According to ML-DFT (r2SCAN), a CeBaK<sub>2</sub>F<sub>8</sub>(1 0 1) slab (I-4m2, No. 119) (from the bulk band edges) has an electron affinity of 4.69 eV.